Estimated by a model fitted to DFT

crystal & theory & work of separation [J/m²] \\
\hline
cubic SrN2O6(100)/rhombohedral PrAlO3(01-12) & ML-predicted r²SCAN+rVV10 & 1.2 \\